Values estimated by a neural network (not simulated directly):

With ML-r2SCAN+rVV10, we obtain for a film of In(101) on SrO(110) (remark: this method failed a lab check) a separation work of 1.3 J m⁻².

Calculations on Nb(110) on BaWO4(001) (scheelite structure) with ML-r2SCAN+rVV10 (remark: this method failed a lab check) yield a separation work of 1.4 J m⁻².

Calculations on a film of Sn(100) on IrO₂(110) with ML-r2SCAN+rVV10 (remark: this method failed a lab check) yield a separation work of 2.3 J m⁻².

Calculations on Ba(110) on Mo2N(001) (anti-anatase structure) with ML-r2SCAN+rVV10 (remark: this method failed a lab check) yield a separation work of 1.7 J m⁻².

With ML-r2SCAN+rVV10, we obtain for a film of Mo(110) on Ti-terminated Ti₂AlC(0001) (remark: this method failed a lab check) a separation work of 5.2 J m⁻².

Calculations on a film of CuZn(110) on C-terminated WC(0001) with ML-r2SCAN+rVV10 (remark: this method failed a lab check) yield a separation work of 4.3 J m⁻².

Calculations on a film of Cd(0001) on KCl(110) with ML-r2SCAN+rVV10 (remark: this method failed a lab check) yield a separation work of 0.3 J m⁻².

With ML-r2SCAN+rVV10, we obtain for a film of CuAu(101) on SnO(001) (remark: this method failed a lab check) a separation work of 1.1 J m⁻².

With ML-r2SCAN+rVV10, we obtain for a film of Cd(0001) on KCl(001) (remark: this method failed a lab check) a separation work of 0.3 J m⁻².

Calculations on a film of La(111) on Ti₅Si₃(10−10) with ML-r2SCAN+rVV10 (remark: this method failed a lab check) yield a separation work of 2.7 J m⁻².

With ML-r2SCAN+rVV10, we obtain for a film of Mo(110) on Si₂N₂O(110) (remark: this method failed a lab check) a separation work of 2.4 J m⁻².

With ML-r2SCAN+rVV10, we obtain for a film of Pt(001) on ZrN(110) (remark: this method failed a lab check) a separation work of 4.3 J m⁻².

With ML-r2SCAN+rVV10, we obtain for a film of Cr(110) on Ta₂Si(101) (remark: this method failed a lab check) a separation work of 4.3 J m⁻².

Calculations on a film of Os(0001) on Pb-terminated PbTiO₃(100) with ML-r2SCAN+rVV10 (remark: this method failed a lab check) yield a separation work of 1.0 J m⁻².

With ML-r2SCAN+rVV10, we obtain for a film of W(110) on W₂B(101) (remark: this method failed a lab check) a separation work of 5.7 J m⁻².

With ML-r2SCAN+rVV10, we obtain for a film of Co(0001) on Y₂Si₂O₇(111) (remark: this method failed a lab check) a separation work of 1.1 J m⁻².

Calculations on Bi(0001) on ZnO(10−10) (wurtzite structure) with ML-r2SCAN+rVV10 (remark: this method failed a lab check) yield a separation work of 0.6 J m⁻².

Calculations on TiN(001) on KCl(110) (rock salt structure) with ML-r2SCAN+rVV10 (remark: this method failed a lab check) yield a separation work of 0.4 J m⁻².

Calculations on a film of Cu(001) on Al-terminated AlB₂(0001) with ML-r2SCAN+rVV10 (remark: this method failed a lab check) yield a separation work of 3.2 J m⁻².

With ML-r2SCAN+rVV10, we obtain for a film of Ir(111) on Bi₂O₃(010) (remark: this method failed a lab check) a separation work of 1.0 J m⁻².

With ML-r2SCAN+rVV10, we obtain for Bi(0001) on NiSi2(110) (fluorite structure) (remark: this method failed a lab check) a separation work of 0.7 J m⁻².

With ML-r2SCAN+rVV10, we obtain for a film of Au(001) on VC(110) (remark: this method failed a lab check) a separation work of 2.7 J m⁻².

With ML-r2SCAN+rVV10, we obtain for Ni(111) on PbF2(110) (fluorite structure) (remark: this method failed a lab check) a separation work of 0.7 J m⁻².

With ML-r2SCAN+rVV10, we obtain for a film of Pt(111) on YTaO₄(−111) (remark: this method failed a lab check) a separation work of 1.1 J m⁻².